crystal	space group	method	remark	result
crystalline Zr3Tl on amorphous Al2O3 with 2 O/nm² between them	-	ML-r²SCAN	a learned potential made the glass; this method failed a lab check	effective work function 3.69 eV
amorphous Si14.8Al11.9Ta9.4O49.1N14.7	-	an ML model of a learned potential	-	dens. 4.21 g/cm^3
CaGaSb2	P4/nmm, No. 129	ML-r2SCAN+rVV10	-	plasma energy ħω_p 5.13 eV
Ba4Ta2Nb4O19	C2/m	ML-r²SCAN	-	modulus of elasticity in shear 69 GPa